| Crystal | Space group | Functional | Shear modulus [GPa] |
|---|---|---|---|
| hexagonal Ba₃AlN₃ | P6₃/m, no. 176 | ML-DFT (r2SCAN) | 18.6 |
| Ni2SnSi2 | P63/mmc | ML-DFT (r2SCAN) | 64 |